Estimated by a model fitted to DFT

Within surrogate r2SCAN+rVV10, P-3m1 PtTe2(0001) on P63mc CdS(10-10) (remark: this method failed a lab check: work of separation) is found to have an interfacial work of separation of 0.45 J/m2.

a film of KBiS2(10-14) (R-3m) on KLuS2(10-14) (R-3m) was studied in surrogate r2SCAN+rVV10, where its interfacial work of separation equals 0.94 J/m2.

Within surrogate r2SCAN+rVV10, a film of TaRu(101) (P4/mmm) on IrGe(001) (Pnma) is found to have an interfacial work of separation of 4.14 J/m2.

P63/mmc Hf3Al3C5(0001) on Pnma CaZrO3(010) was studied in surrogate r2SCAN+rVV10 (remark: this method failed a lab check: work of separation), where its interfacial work of separation equals 1.96 J/m2.

Within surrogate r2SCAN+rVV10, a film of HfB2(11-20) (P6/mmm) on TbHg(111) (Pm-3m) is found to have an interfacial work of separation of 3.23 J/m2.

a film of HoTl(100) (Pm-3m) on NiGe(001) (Pnma) was studied in surrogate r2SCAN+rVV10, where its interfacial work of separation equals 3.19 J/m2.

Re(0001) on LaPO4(001) (monazite structure) was studied in surrogate r2SCAN+rVV10 (remark: this method failed a lab check: a work of adhesion's change between two substrates), where its interfacial work of separation equals 1.01 J/m2.

Within surrogate r2SCAN+rVV10, a film of WC(10-11) (P-6m2) on YSi2(101) (I41/amd) is found to have an interfacial work of separation of 3.1 J/m2.

Within surrogate r2SCAN+rVV10, a film of CuAl2(110) (I4/mcm) on In2Si2O7(110) (C2/m) (remark: this method failed a lab check: work of separation) is found to have an interfacial work of separation of 1.92 J/m2.

a film of Ti3Se4(10-10) (P63/m) on La(111) (Fm-3m) was studied in surrogate r2SCAN+rVV10, where its interfacial work of separation equals 1.99 J/m2.

a film of Mo5Si3(100) (I4/mcm) on Mo3Ge(100) (Pm-3n) was studied in surrogate r2SCAN+rVV10, where its interfacial work of separation equals 4.71 J/m2.

a film of Ti3AlC(110) (Pm-3m) on W(110) (Im-3m) was studied in surrogate r2SCAN+rVV10, where its interfacial work of separation equals 4.57 J/m2.

Cu(111) on B-ended W2B(001) (CuAl2 structure) was studied in surrogate r2SCAN+rVV10 (remark: this method has passed no lab check, and failed one on pairs that react), where its interfacial work of separation equals 3.47 J/m2.

Within surrogate r2SCAN+rVV10, a film of LaCuO3(01-12) (R-3c) on SrRuO3(010) (Pnma) is found to have an interfacial work of separation of 3.52 J/m2.

Within surrogate r2SCAN+rVV10, a film of NbIr(100) (P4/mmm) on RbF(100) (Fm-3m) (remark: this method failed a lab check: work of separation) is found to have an interfacial work of separation of 0.77 J/m2.

Fm-3m TiC(100) on Fm-3m VN(100) was studied in surrogate r2SCAN+rVV10, where its interfacial work of separation equals 1.51 J/m2.